Estimated by a model fitted to DFT

Compound	Symmetry	System	Theory	Remark	Result
Hf0.5Zr0.5O2 in hafnia's polar orthorhombic form, with Hf and Zr in alternate (001) planes	-	Al_Zr-Na_Zr pair	ML-predicted HSE06	-	binding energy (Fermi level at mid-gap) -0.06 eV
zinc-blende GaP	-	Sn_Ga-Cl_i pair	surrogate HSE06	-	binding energy of the neutral pair 1.59 eV
bixbyite Y2O3	-	Be_Y-Co_i complex	ML-HSE06	shallow levels aren't counted	thermodynamic -1/-2 level above the valence band 5.18 eV
cubic BAs	-	1NN complex of Mo on the B sublattice with a vacancy on the B sublattice	estimated HSE06	-	binding energy (positive if they attract) (Mo_B(+2) + v_B(0) → Mo_B–v_B(+2)) 1.56 eV
wurtzite GaN	-	vacancy on the Ga sublattice with the Ag_Ga substitutional defect as its nearest neighbour	ML-HSE06	-	energy lowering upon pairing, Ag_Ga(-2) + v_Ga(-2) → Ag_Ga–v_Ga(-4) -1.09 eV
wurtzite AlN	P63mc	Ti_Al-Na_i complex	surrogate HSE06	-	binding energy of the +1 complex 0.3 eV
monoclinic ZrO2	P21/c	Ca on Zr's site next to Hf on Zr's site	ML-HSE06	-	binding energy (positive if they attract) (Ca_Zr(0) + Hf_Zr(0) → Ca_Zr–Hf_Zr(0)) 0.02 eV
m-HfO2	-	Li on Hf's site next to a vacancy of O	ML-estimated HSE06	shallow levels aren't counted	+2/+1 level, VBM-referenced 0.62 eV
zinc-blende GaAs	-	Ge occupying one Ga site and O occupying one As site on neighbouring sites	ML-predicted HSE06	-	charge-conserving binding energy for Ge_Ga(+1) + O_As(+1) → Ge_Ga–O_As(+2) -0.28 eV
bixbyite In2O3	-	complex of Be at a site normally held by In and the Be_In substitutional defect at nearest-neighbour separation	surrogate HSE06	shallow levels aren't counted	0/-1 level, VBM-referenced 1.7 eV
diamond-cubic Ge	Fd-3m	Zn_Ge-O_i complex	surrogate HSE06	-	pair binding energy (Zn_Ge(-2) + O_i(0) → Zn_Ge–O_i(-2)) 0.03 eV
A-La2O3	-	nearest-neighbour configuration of an extra Ni atom between lattice sites and the Mo_La substitutional defect	ML-HSE06	shallow levels aren't counted	E(+4/+3) − E_VBM 1.95 eV